Surrogate-model predictions

| crystal | space group | case | method | remark | result |
|---|---|---|---|---|---|
| orthorhombic YF3 | - | fluorine-vacancy-assisted migration of fluorine-site selenium, doubly positive | estimated r2SCAN | - | migration barrier 1.55 eV |
| zinc-blende SiGe | F-43m, No. 216 | vacancy–tin complex (V_{Ge}–Sn_{Ge}), atomically ordered alloy | ML-estimated HSE06 | - | binding energy (positive if they attract) (Sn_Ge(0) + v_Ge(0) → Sn_Ge–v_Ge(0)) 0.46 eV |
| Si-I | - | manganese–hydrogen complex (Mn_{i}–H_{i}) | surrogate HSE06 | shallow levels aren't counted | transition level above valence band (+1/0) 0.67 eV |
| 4H-SiC | P63mc | Mg on C's site next to interstitial F | ML-estimated HSE06 | shallow levels aren't counted | transition level above valence band (+3/+2) 0.16 eV |
| wurtzite GaN | P6_3mc, No. 186 | zinc–manganese complex (Zn_{Ga}–Mn_{Ga}) | ML-HSE06 | - | binding energy (positive if they attract) (between neutral defects) 1.19 eV |
| alpha-Al2O3 | - | oxygen–fluorine complex (O_{i}–F_{O}) | ML-predicted HSE06 | - | binding energy (positive if they attract) (Fermi level at the conduction band's bottom) 1.06 eV |
| C | Fd-3m, No. 227 | copper–sulfur complex (Cu_{i}–S_{C}) | ML-HSE06 | - | binding energy (positive if they attract) (Fermi level at mid-gap) 1.49 eV |
| InGaZnO4 | P2/m | Ga on Zn's site next to Lu on Zn's site, an ordered alloy | ML-predicted HSE06 | - | binding energy (positive if they attract) (between neutral defects) -0.3 eV |
| α-quartz SiO2 | - | barium interstitial migration, doubly positive | ML-estimated r2SCAN | - | migration barrier 0.46 eV |
| monoclinic ZrO2 | P2_1/c, No. 14 | tantalum–tantalum complex (Ta_{Zr}–Ta_{Zr}) | ML-predicted HSE06 | - | binding energy (positive if they attract) (between neutral defects) 0.16 eV |
| CaF2 | Fm-3m | vacancy of F next to interstitial Cu | ML-estimated HSE06 | shallow levels aren't counted | transition level above valence band (-1/-2) 9.33 eV |
| cubic Sc2O3 | Ia-3, No. 206 | vacancy–titanium complex (V_{O}–Ti_{Sc}) | ML-HSE06 | shallow levels aren't counted | transition level above valence band (+3/+2) 3.26 eV |
| HfZrO4 | Pc, No. 7 | tungsten–strontium complex (W_{Hf}–Sr_{Hf}), atomically ordered alloy | estimated HSE06 | shallow levels aren't counted | transition level above valence band (0/-1) 3.45 eV |
| 2H-WS2 | P63/mmc | Mn on W's site next to P on S's site | surrogate HSE06 | - | binding energy (positive if they attract) (Fermi level at the conduction band's bottom) -0.51 eV |
| bixbyite In2O3 | - | fluorine–vacancy complex (F_{i}–V_{O}) | ML-HSE06 | shallow levels aren't counted | transition level below conduction band (+2/+1) 2.45 eV |
| rutile SnO2 | - | antimony interstitial migration, singly positive | ML-predicted HSE06 | - | migration barrier 0.79 eV |